Predictions of a model fitted to DFT for real and hypothetical materials.

ML-r²SCAN run on As5P3Se2S (P21/c) finished: vibrational Helmholtz free energy at 600 K = -149 meV atom⁻¹